Estimates for ideal, clean interfaces

- rhombohedral GaBO3(10-14) on top of cubic KBr(100): surrogate r²SCAN+rVV10 work of separation 0.4 J/m²
- Cu(001) on a rutile-structured MgF2(100) substrate: surrogate r²SCAN+rVV10 (remark: this method failed a lab check: a work of adhesion's change between two substrates) work of separation 0.4 J/m²
- Fm-3m Li2O(111) on P63/mmc Na3As(0001): surrogate r²SCAN+rVV10 work of separation 0.4 J/m²
- cubic SrMg(100) on top of Td-WTe2(001): surrogate r²SCAN+rVV10 work of separation 1.2 J/m²